Machine-learning estimates, not calculations

| compound | method | remark | separation work [J/m^2] |
|---|---|---|---|
| Cmcm SrSn(001) on P63/mmc Ti2InN(0001) | ML-r2SCAN+rVV10 | - | 2.1 |
| hexagonal YCu₅(101̄0)/rock-salt LiI(100) | ML-r2SCAN+rVV10 | this method failed a lab check: work of separation | 0.59 |